Estimates, from a fitted model

The ML-estimated static dielectric constant of SmCrSeO6 equals 12.
Sample: ErMn4B3O10. Known ML-estimated static relative permittivity: 12.
Caption: CsNa2Co8IO17 unit cell. ML-estimated static dielectric constant ε_s: 11.3.
# room-temperature ML-estimated static dielectric constant for Ca3Zr3MoN8
value = '57'